Machine-learning estimates, not calculations

Compound	Symmetry	System	Method	Migration barrier [eV]
monoclinic hafnium oxide	P2_1/c, No. 14	interstitial palladium (Pd_i) diffusion, doubly positive	ML-DFT (r2SCAN)	3.72
4H-silicon carbide	P6_3mc, No. 186	diffusion of silicon-site ruthenium via silicon vacancies, net charge 0	estimated DFT (r2SCAN)	4.78
diamond-cubic carbon	Fd-3m, No. 227	diffusion of carbon-site selenium via carbon vacancies, singly positive	ML-hybrid DFT (HSE06)	9.08
rutile titanium dioxide	P4_2/mnm, No. 136	diffusion of titanium-site zinc via titanium vacancies, net charge -6	estimated DFT (r2SCAN)	1.53
InP	F-43m	Cu migration by the interstitial mechanism, zinc-blende, charge +2	ML-hybrid DFT (HSE06)	0.72
Si	Fd-3m	Lu migration by the vacancy mechanism, diamond-cubic, on Si's site, paired with a vacancy of Si, charge -1	ML-hybrid DFT (HSE06)	2.6
θ-alumina	C2/m, No. 12	interstitial scandium (Sc_i) diffusion, triply positive	ML-predicted DFT (r2SCAN)	1.07
wurtzite gallium nitride	P6_3mc, No. 186	interstitial iron (Fe_i) diffusion, net charge 0	ML-DFT (r2SCAN)	0.96
fcc iridium	Fm-3m, No. 225	diffusion of iridium-site vanadium via iridium vacancies	ML-estimated DFT (r2SCAN)	2.26
AlAs	F-43m	W migration by the interstitial mechanism, zinc-blende, charge +2	ML-predicted DFT (r2SCAN)	1.42
bixbyite yttrium oxide	Ia-3, No. 206	interstitial phosphorus (P_i) diffusion, net charge +5	estimated DFT (r2SCAN)	2.75
rhombohedral yttrium oxyfluoride	R-3m, No. 166	interstitial zirconium (Zr_i) diffusion, net charge +4	ML-predicted DFT (r2SCAN)	2.44